# Values estimated by a neural network (not simulated directly)

[ML-r2SCAN] tetragonal lithium zinc tin sulfide (Li2ZnSnS4) (I-4): electronic permittivity by r2SCAN = 4.69
[ML-HSE06] tetragonal yttrium manganese oxide (Y2Mn2O5) (P4_2/m): electronic permittivity = 4.36
[ML-HSE06] monoclinic Ni3V2Mg3Ce2O13 (P2_1): electronic permittivity = 4.84
[ML-HSE06] SrMgZnP2 (P4/m): electronic permittivity = 7.90
[ML-HSE06] cubic tin vanadium oxide (SnV2O7) (Pa-3): electronic permittivity = 3.28
[ML-r2SCAN] hexagonal BeSi2C3 (P6_3/mmc): electronic permittivity by r2SCAN = 7.18
[ML-r²SCANh] orthorhombic magnesium beryllium phosphide (MgBe2P2) (Ccce): electronic permittivity = 8.4
[ML-HSE06, on the structure from r²SCAN+rVV10] K3OsH7 (Fmm2): electronic permittivity in HSE06 = 2.91
[ML-r2SCAN] C9H12N4S2 (Fdd2): electronic permittivity = 2.95
[ML-r2SCAN] rhombohedral Fe2GaAlY4O12 (R-3m): electronic permittivity = 4.77
[ML-HSE06] InAsSi2S8 (Pmc21): electronic permittivity = 4.74
[ML-r²SCAN0] triclinic BaSc2S4O12 (P-1): electronic permittivity = 2.80